# A fitted model's guesses for possibly hypothetical materials (not calculations)

| Crystal | Space group | Functional | Cohesive energy [eV/atom] |
|---|---|---|---|
| hexagonal BaAlSn | P63/mmc | ML-r2SCAN meta-GGA | 3.50 |
| monoclinic La5Al2Sn5 | C2/m | ML-r2SCAN meta-GGA | 4.33 |
| triclinic Fe4Cu2Ge3O9 | P1 | ML-r2SCAN meta-GGA | 4.79 |
| monoclinic Cu11Ni9Pd8 | C2/m | ML-r2SCAN meta-GGA | 4.22 |